{"formula": "Pb3CaNb2O9", "sg": "P-3m1", "case": "(10-10) surface, from the bulk band edges", "xc": "ML-r2SCAN meta-GGA", "valence band maximum below the vacuum level [eV]": 5.50}
{"formula": "Na2YHfAu3F18(11-20) slab", "sg": "R-3c", "case": "from the bulk band edges", "xc": "ML-r2SCAN meta-GGA", "valence band maximum below the vacuum level [eV]": 9.35}
{"formula": "melilite-type Ba2ZnGe2OS6(0 0 1) slab", "case": "from the bulk band edges", "xc": "ML-HSE06 hybrid DFT", "valence band maximum below the vacuum level [eV]": 5.76}
{"formula": "RbMg2AlS4(0 0 1) slab", "sg": "I-42m", "case": "from the bulk band edges", "xc": "ML-r2SCAN meta-GGA", "valence band maximum below the vacuum level [eV]": 3.83}
{"formula": "MnAlO2(10-11) slab", "sg": "P63/mmc", "case": "from the bulk band edges", "xc": "ML-r2SCAN meta-GGA", "valence band maximum below the vacuum level [eV]": 3.84}
{"formula": "C8H12Cl2O4", "sg": "P21/c", "case": "(111) surface, from the bulk band edges", "xc": "ML-HSE06 hybrid DFT", "valence band maximum below the vacuum level [eV]": 7.20}
{"formula": "Ga2MgVO6(0 0 1) slab", "sg": "C2/c", "case": "from the bulk band edges", "xc": "ML-r²SCAN+U", "valence band maximum below the vacuum level [eV]": 6.07}
{"formula": "PbThO3", "sg": "R-3", "case": "(0001) surface, from the bulk band edges", "xc": "ML-r²SCAN+rVV10", "valence band maximum below the vacuum level [eV]": 4.74}
{"formula": "WO3(1 0 2) slab", "sg": "P21/c", "case": "from the bulk band edges", "xc": "ML-r2SCAN meta-GGA", "valence band maximum below the vacuum level [eV]": 8.79}
{"formula": "AgZn2InSe4(1 0 1) slab", "sg": "I-42m", "case": "from the bulk band edges", "xc": "ML-HSE06 hybrid DFT", "valence band maximum below the vacuum level [eV]": 6.09}
{"formula": "GdAlO3(10-10) slab", "sg": "P63cm", "case": "from the bulk band edges", "xc": "ML-r2SCAN meta-GGA", "valence band maximum below the vacuum level [eV]": 5.32}
{"formula": "HfCoBi(1 0 0) slab", "sg": "F-43m", "case": "from the bulk band edges", "xc": "ML-HSE06 hybrid DFT", "valence band maximum below the vacuum level [eV]": 4.19}
{"formula": "Sc4SbO4(AsO4)3(1 1 4) slab", "sg": "P-4m2", "case": "from the bulk band edges", "xc": "ML-HSE06 hybrid DFT", "valence band maximum below the vacuum level [eV]": 8.72}
{"formula": "K2MoOCl5(0 1 1) slab", "sg": "Pnma", "case": "from the bulk band edges", "xc": "ML-HSE06 hybrid DFT", "valence band maximum below the vacuum level [eV]": 6.95}
{"formula": "ordered Zn0.5Hg0.5SeS(1 0 1) slab", "sg": "P43212", "case": "from the bulk band edges", "xc": "ML-HSE06 hybrid DFT", "valence band maximum below the vacuum level [eV]": 6.27}
{"formula": "Ge2Si2O7(1 1 -1) slab", "sg": "P21", "case": "from the bulk band edges", "xc": "ML-HSE06 hybrid DFT", "valence band maximum below the vacuum level [eV]": 7.89}
{"formula": "Rb3HTe2O8(1 1 0) slab", "sg": "C2/m", "case": "from the bulk band edges", "xc": "ML-r²SCAN+U", "valence band maximum below the vacuum level [eV]": 6.32}
{"formula": "LaIrO3(01-12) slab", "sg": "R-3c", "case": "from the bulk band edges", "xc": "ML-HSE06 hybrid DFT", "valence band maximum below the vacuum level [eV]": 4.26}
{"formula": "Y3Ta2Ga3S14(2 1 0) slab", "sg": "Pnma", "case": "from the bulk band edges", "xc": "ML-r2SCAN meta-GGA", "valence band maximum below the vacuum level [eV]": 6.31}
{"formula": "Cs2FeGeSe4(1 1 0) slab", "sg": "Pmn21", "case": "from the bulk band edges", "xc": "ML-HSE06 hybrid DFT", "valence band maximum below the vacuum level [eV]": 3.95}
{"formula": "CaRbF6(0001) slab", "sg": "R-3", "case": "from the bulk band edges", "xc": "ML-HSE06 hybrid DFT", "valence band maximum below the vacuum level [eV]": 9.87}
{"formula": "Rb2Ag2ZrS4(0 3 1) slab", "sg": "C222", "case": "from the bulk band edges", "xc": "ML-r2SCAN meta-GGA", "valence band maximum below the vacuum level [eV]": 4.71}
{"formula": "C18H32MnN2Te8P2(1 1 1) slab", "sg": "P-1", "case": "from the bulk band edges", "xc": "ML-r²SCAN+rVV10", "valence band maximum below the vacuum level [eV]": 4.25}
{"formula": "SrBi2O4", "sg": "C2/c", "case": "(10-1) surface, from the bulk band edges", "xc": "ML-r2SCAN meta-GGA", "valence band maximum below the vacuum level [eV]": 5.14}